Rough figures, taken from calculations and perturbed at random

{"compound": "C-type Sc₂O₃", "system": "F–vacancy complex (F_{O}–v_{O})", "method": "approximate HSE06", "binding energy (positive if they attract) (F_O(+1) + v_O(0) → F_O–v_O(+1)) [eV]": 0.15}
{"compound": "monoclinic HfO2", "space_group": "P21/c", "system": "Al on Hf's site next to La on Hf's site", "method": "approximate HSE06", "binding energy (positive if they attract) (Fermi level at mid-gap) [eV]": 0.21}
{"compound": "low quartz (SiO₂)", "system": "Zr–Zr complex (Zr_{Si}–Zr_{Si})", "method": "approximate HSE06", "binding energy (positive if they attract) (Fermi level at the valence band's top) [eV]": 0.54}
{"compound": "MgO", "space_group": "Fm-3m", "system": "F on O's site next to Sc on Mg's site", "method": "approximate HSE06", "binding energy (positive if they attract) (F_O(+1) + Sc_Mg(+1) → F_O–Sc_Mg(+2)) [eV]": -0.26}
{"compound": "GaAs", "system": "As–N complex (As_{Ga}–N_{As})", "method": "approximate HSE06", "binding energy (positive if they attract) (Fermi level at the valence band's top) [eV]": -0.17}
{"compound": "Ge", "system": "Al–P complex (Al_{Ge}–P_{Ge})", "method": "approximate HSE06", "binding energy (positive if they attract) (between neutral defects) [eV]": 1.95}
{"compound": "zinc-blende ZnSe", "space_group": "F-43m", "system": "Cl on Se's site next to interstitial H", "method": "approximate HSE06", "remark": "Cl_Se–H_i(+2) is lower with its parts further apart", "binding energy (positive if they attract) (Cl_Se(+1) + H_i(+1) → Cl_Se–H_i(+2)) [eV]": -0.93}
{"compound": "c-In₂O₃", "system": "C–Ti complex (C_{O}–Ti_{In})", "method": "approximate HSE06", "remark": "the host may rearrange around C_O–Ti_In(+5); C_O–Ti_In(+5) may not be converged; the host may rearrange around C_O(+4)", "binding energy (positive if they attract) (C_O(+4) + Ti_In(+1) → C_O–Ti_In(+5)) [eV]": -0.54}